1. BaMg3Si2 (C2/m): ML-r2SCAN mean sound speed 3.69 km/s
2. BaLa2HfN4 (No. 63): ML-r2SCAN mean sound speed 2.73 km/s
3. ordered CeHf1.6Zr2.4Re (No. 65): ML-r2SCAN mean sound speed 2.32 km/s
4. Ge4InTe3 (No. 65): ML-r2SCAN+rVV10 mean sound speed 2.27 km/s
5. CaMg2Ti2O7 (No. 36): ML-r2SCAN mean sound speed 5.58 km/s
6. NiPtCuGa (No. 216): ML-r2SCAN mean sound speed 1.85 km/s
7. Er4Os7Ge6 (I23): ML-r2SCAN mean sound speed 2.68 km/s
8. TaCoRhGa (No. 119): ML-r2SCAN mean sound speed 2.84 km/s
9. Sr2FeRuSi4 (No. 38): ML-r2SCAN mean sound speed 3.70 km/s
10. Sc2PdSe (No. 63): ML-r2SCAN mean sound speed 2.87 km/s
11. Al9CuTc3P5 (No. 123): ML-r2SCAN mean sound speed 4.72 km/s
12. Sr2Mg5Zn7Ag (No. 35): ML-r2SCAN mean sound speed 2.61 km/s
13. In2Y3Zn2 (P-1): ML-r2SCAN mean sound speed 2.65 km/s
14. Y2Ni3Tl (R-3m): ML-r2SCAN mean sound speed 2.43 km/s
15. U3VS4 (No. 160): ML-r2SCAN mean sound speed 2.61 km/s
16. AgAu3Se2 (No. 148): ML-r2SCAN+rVV10 mean sound speed 1.090 km/s
17. Nb2CoAl3 (No. 194): ML-r2SCAN mean sound speed 4.78 km/s
18. ZrCuSiF9 (C2/c): ML-r2SCAN+U mean sound speed 2.14 km/s
19. SrMn2Si2Bi (No. 70): ML-r2SCAN mean sound speed 2.57 km/s
20. Cu3Ag (No. 12): ML-r2SCAN mean sound speed 2.24 km/s
21. Pd7Ga (No. 225): ML-r2SCAN mean sound speed 2.24 km/s
22. Cs2NaVF6 (C2/m): ML-r2SCAN+U mean sound speed 2.31 km/s
23. SmPt4In (No. 216): ML-r2SCAN mean sound speed 2.13 km/s
24. SnMnSb2 (No. 164): ML-r2SCAN mean sound speed 2.29 km/s